Surrogate-model predictions

P-62m TaN(11-20) on Pm-3m Sc3InN(100) was studied in surrogate r²SCAN+rVV10, where its work per unit area to separate the interface into two free surfaces equals 3.3 J/m2.